Machine-learning estimates for real and hypothetical materials:

We ran an ML model of the study of adsorption in HSE06+D4 (starting from r2SCAN+rVV10's structures) on a (102)-oriented surface of Zn3Ag8Sn4HgTe16 in P2/m, #10 and found that its ΔE_ads of S (HSE06-D4) is 0.21 eV.